Neural-network predictions for possibly hypothetical materials (not simulated directly):

Task: estimate the ML-DFT-r2SCAN result for Ba4InGa3 (Pmm2).
Answer: σ_abs/V for a small spherical nanoparticle in water at λ = 700–1350 nm 7.31 μm²/μm³

Q: What does ML-DFT-r2SCAN give for Zr10Ge7 (P-31m)?
A: The σ_abs/V for a small spherical nanoparticle in water at λ = 700–1350 nm is 5.72 μm²/μm³.

Q: What does ML-DFT-r2SCAN give for Al5Sn (P-1)?
A: The σ_abs/V for a small spherical nanoparticle in water at λ = 700–1350 nm is 0.99 μm²/μm³.

Q: What does ML-DFT-r2SCAN give for Mg4AlAgAu2 (R-3m)?
A: The σ_abs/V for a small spherical nanoparticle in water at λ = 700–1350 nm is 2.43 μm²/μm³.

Task: estimate the ML-DFT-r2SCAN result for SrAl2AgSi (I4mm).
Answer: σ_abs/V for a small spherical nanoparticle in water at λ = 700–1350 nm 6.40 μm²/μm³

Task: estimate the ML-DFT-r2SCAN result for Ti5Ge3Si (P6_3/mcm).
Answer: σ_abs/V for a small spherical nanoparticle in water at λ = 700–1350 nm 4.94 μm²/μm³

Q: What does ML-DFT-r2SCAN give for Be2MnGe2 (P4/mbm)?
A: The σ_abs/V for a small spherical nanoparticle in water at λ = 700–1350 nm is 4.48 μm²/μm³.

Q: What does ML-DFT-r2SCAN give for Y6Sb3Se2Te (C2/m)?
A: The σ_abs/V for a small spherical nanoparticle in water at λ = 700–1350 nm is 18.3 μm²/μm³.

Q: What does ML-DFT-r2SCAN give for PdCoSi2As2 (P4mm)?
A: The σ_abs/V for a small spherical nanoparticle in water at λ = 700–1350 nm is 5.14 μm²/μm³.

Q: What does ML-DFT-r2SCAN give for Fe6AlSi5 (Immm)?
A: The σ_abs/V for a small spherical nanoparticle in water at λ = 700–1350 nm is 4.99 μm²/μm³.

Q: What does ML-DFT-r2SCAN give for Y6ReNi7Sn9 (P1)?
A: The σ_abs/V for a small spherical nanoparticle in water at λ = 700–1350 nm is 5.24 μm²/μm³.

Task: estimate the ML-DFT-r2SCAN result for Y2NiGa3 (Fmmm).
Answer: σ_abs/V for a small spherical nanoparticle in water at λ = 700–1350 nm 6.74 μm²/μm³